These calculated values have been blurred a little, so none is exact.

The predicted electron barrier for Co(0001) on LaScO3(010) (orthorhombic perovskite structure), using approximate r2SCAN+rVV10 with HSE06 band edges, is 3.1 eV.
In the case of the ZrSi₂(010) [Cmcm]/In₂S₃(001) [I4₁/amd] contact (remark: this method failed a lab check: a barrier's change between two metals on one substrate), the electron barrier from approximate r2SCAN+rVV10 with HSE06 band edges is -0.01 eV.
Checked the approximate r2SCAN+rVV10 with HSE06 band edges electron barrier for the TaN(101̄1) [P6̄m2]/Pb₂O₃(100) [P2₁/c] contact (remark: this method failed a lab check: a barrier's change between two metals on one substrate) and got about 0.05 eV.
At the approximate r2SCAN with hybrid band edges level, the electron barrier for the a-Al₂Hf₂O₇/InAs insulator-semiconductor interface (remark: a learned potential made the glass; this method failed its lab check) is about 3.7 eV.
For a system consisting of the a-SiZrO₄/GaSb insulator-semiconductor interface (remark: a learned potential made the glass; this method failed its lab check), the approximate r2SCAN with hybrid band edges electron barrier is about 2.20 eV.
The approximate r2SCAN+rVV10 with HSE06 band edges result for the electron barrier of the Ni₂Si(001) [Pnma]/SrCaSi(100) [Pnma] contact (remark: this method failed a lab check: a barrier's change between two metals on one substrate) is about 0.12 eV.
Here the electron barrier for the Re/InAs(100) interface (remark: this method failed a lab check: a barrier's change between two contacts on one III–V crystal; this method failed a lab check: a barrier's change between two nitrides or other such compounds on Si or Ge) is given by approximate r2SCAN with HSE06 band edges as about 0.1 eV.
The value we adopt for the approximate r2SCAN with HSE06 band edges electron barrier of the Yb₃Si₅/ZnS(001) interface (remark: this method failed a lab check: a barrier's change between two contacts on one III–V crystal; this method failed a lab check: a barrier's change between two nitrides or other such compounds on Si or Ge) is 0.35 eV.
Density functional theory with approximate r2SCAN+rVV10 with HSE06 band edges puts the electron barrier for Pt(111) on a Hf-terminated SrHfO₃(101) substrate at about 3.14 eV.
